Surrogate-model predictions

Q: What does ML-estimated HSE06 give for substitutional Fe on the Al sublattice paired with a Mg_Al substitution in wurtzite AlN?
A: The association energy for Fe_Al(-1) + Mg_Al(-1) → Fe_Al–Mg_Al(-2) is -0.5 eV.

Task: estimate the estimated HSE06 result for the Hf_Si-V_N pair in β-Si3N4.
Answer: binding energy for E_F pinned at the conduction band's bottom 1.2 eV